Task: estimate the ML-r²SCAN+U result for Li8Nb2Ni4H4O15 [P-3c1] (at 300 K).
Answer: off-diagonal contribution to lattice thermal conductivity in percent 20.1

Q: What does ML-r²SCAN give for BeGaAlTe₄ [I4̄, no. 82] (at T = 300 K)?
A: The off-diagonal contribution to lattice thermal conductivity in percent is 0.5.

Task: estimate the ML-r²SCAN+U result for GaVH₆ [C222₁, no. 20] (at T = 300 K).
Answer: off-diagonal contribution to lattice thermal conductivity in percent 7.7

Task: estimate the ML-r²SCAN+rVV10 result for AsO [P1̄, no. 2] (at T = 300 K).
Answer: off-diagonal contribution to lattice thermal conductivity in percent 7.6

Q: What does ML-r²SCAN+rVV10 give for AgRuCl6 [R-3] (at 300 K)?
A: The off-diagonal contribution to lattice thermal conductivity in percent is 12.9.

Task: estimate the ML-r²SCAN+U result for Tl₇Co₈SnF₂₅ [I4̄3m, no. 217] (at T = 300 K).
Answer: off-diagonal contribution to lattice thermal conductivity in percent 50.8

Task: estimate the ML-r²SCAN+rVV10 result for Al₂TeAsCCl₃ [P6₃mc, no. 186] (at T = 300 K).
Answer: off-diagonal contribution to lattice thermal conductivity in percent 3.6

Q: What does ML-r²SCAN+rVV10 give for Ta₅Nb₅Se₈F₈ [Cm, no. 8] (at T = 300 K)?
A: The off-diagonal contribution to lattice thermal conductivity in percent is 2.0.